{"compound": "FeNi2O6", "space_group": "P321", "method": "ML-r²SCAN", "bulk modulus [GPa]": 208}
{"compound": "Ir6Mg6ReAu11Cu12", "space_group": "Cmc21", "method": "ML-PBEsol", "bulk modulus [GPa]": 169}